Surrogate-model predictions

A pair made of K at the Zr position and Ca at the Zr position (K_{Zr}–Ca_{Zr}) in monoclinic ZrO2 was studied in surrogate HSE06, where its binding energy (positive if they attract) (Ca_Zr(-2) + K_Zr(-3) → Ca_Zr–K_Zr(-5)) equals -0.84 eV.

In on Si's site next to Si on N's site in Si2N2O (space group Cmc21) was studied in ML-predicted HSE06, where its binding energy (positive if they attract) (between neutral defects) equals 2.15 eV.